Machine-learning estimates, not calculations

{"formula": "cubic TiW(110) [bcc (110)] deposited on cubic TiRe(100)", "xc": "surrogate r²SCAN+rVV10", "interfacial work of separation [J m-2]": 5.59}